Mn2NbSi (Fm-3m), Mn and Nb on each other's sites, charge: 0
functional: ML-r2SCAN meta-GGA
energy to exchange two nearby atoms: 0.16 eV

monoclinic Sr5PtAu2 (C2/c, monoclinic)
functional: ML-r2SCAN meta-GGA
plasma frequency: 2.11 eV